Machine-learning estimates, not calculations

The complex formed by a Ba atom occupying a Zr lattice site and a Mg atom occupying a Zr lattice site in monoclinic zirconia was studied in ML-HSE06 (remark: shallow levels aren't counted), where its trap level Et − Ev (-4/-2) equals 2.48 eV.
The complex formed by a Cl substitutional and a Sn substitutional in carbon (C) [Fd-3m] was studied in ML-estimated HSE06 (remark: shallow levels aren't counted), where its trap level Et − Ev (-2/-1) equals 4.68 eV.
Within ML-predicted HSE06, Ga on Zn's site next to interstitial Fe in wurtzite ZnO [P63mc] (remark: shallow levels aren't counted) is found to have a trap level Et − Ev (+1/+2) of 1.95 eV.
Within surrogate HSE06, the complex formed by an As atom occupying an O lattice site and a Sb atom occupying a Si lattice site in alpha-quartz silica [P3221] (remark: shallow levels aren't counted) is found to have a trap level Et − Ev (-2/0) of 6.12 eV.
Within estimated HSE06, Li on Ga's site next to interstitial Cl in beta-Ga2O3 [C2/m] (remark: shallow levels aren't counted) is found to have a trap level Et − Ev (+1/+2) of 0.66 eV.
The complex formed by an In atom occupying a Ca lattice site and a Ti atom occupying a Ca lattice site in calcium fluoride (CaF2) [Fm-3m] was studied in surrogate HSE06 (remark: shallow levels aren't counted), where its trap level Et − Ev (-2/-1) equals 9.24 eV.
Within estimated HSE06, the complex formed by a Ge atom occupying a Zr lattice site and a Lu atom occupying a Zr lattice site in ordered Hf0.5Zr0.5O2 [Pc] (an ordered alloy) (remark: shallow levels aren't counted) is found to have a trap level Et − Ev (0/+1) of 0.59 eV.
The complex formed by a Na atom occupying an Al lattice site and an O atom occupying an As lattice site in aluminum arsenide (AlAs) was studied in surrogate HSE06 (remark: shallow levels aren't counted), where its trap level Et − Ev (-1/0) equals 0.41 eV.
Interstitial Cr next to interstitial Ga in zinc-blende GaAs [F-43m] was studied in ML-predicted HSE06 (remark: shallow levels aren't counted), where its trap level Et − Ev (+2/+3) equals 0.24 eV.
Within ML-estimated HSE06, the complex formed by a N interstitial defect and a N interstitial defect in monoclinic hafnium oxide (remark: shallow levels aren't counted) is found to have a trap level Et − Ev (-4/-2) of 4.1 eV.
The complex formed by a P substitutional and a Te substitutional in germanium (Ge) was studied in ML-HSE06 (remark: shallow levels aren't counted), where its trap level Et − Ev (+1/+2) equals 0.15 eV.
The complex formed by a Li atom occupying a Si lattice site and a Mn interstitial defect in beta-silicon nitride was studied in surrogate HSE06 (remark: shallow levels aren't counted), where its trap level Et − Ev (0/+1) equals 1.2 eV.